About these data: all values are estimated by a machine-learned model of the named method and are neither calculated nor measured. Some random noise has been added.

We report the ML-predicted r2SCAN relaxed work of separation (cost per unit area of detaching the film, with the impurity on the more favourable face) for the In(101)/La-ended La2SiO5(010) (X1 oxyorthosilicate structure) boundary decorated with B at a coverage of 0.42 ML (remark: not checked against measurements) as 0.2 J/m2.
Result for the interface between Mg(0001) and W-ended W2B(001) (CuAl2 structure) containing F at a dose of 9.2e14 cm^-2 (remark: not checked against measurements), ML-predicted r2SCAN level, relaxed film-substrate work of separation: 2.2 J/m2.
For the relaxed work of separation (cost per unit area of detaching the film, with the impurity on the more favourable face) of an interface holding 9.5e14 Cl atoms per square centimetre between Rh(111) and Ga2O3(100) (β-gallia structure) (remark: this method failed a lab check: a work of adhesion's change between two substrates), ML-predicted r2SCAN+rVV10 yields about 0.28 J/m2.
With the ML-predicted r2SCAN functional, the relaxed separation work (lower of the values for leaving the impurity on the film or on the substrate) for the CuAu(101)/CrB-type TaB(111) stack with 0.38 ML of Al between the layers (remark: not checked against measurements) works out to 2.54 J/m².
If ML-predicted r2SCAN is used for Sb(0001) bonded to NiSi(111) (MnP structure) with H at a coverage of 1.43 ML in between (remark: not checked against measurements), the resulting relaxed separation work (lower of the values for leaving the impurity on the film or on the substrate) is 0.4 J/m².
